Approximate values from a learned model for possibly hypothetical materials (not simulated directly)

Si as a dilute alloying solute in lanthanum metal (No. 194) was studied in ML-r2SCAN, where its E_sol relative to the pure solute element equals -1.04 eV.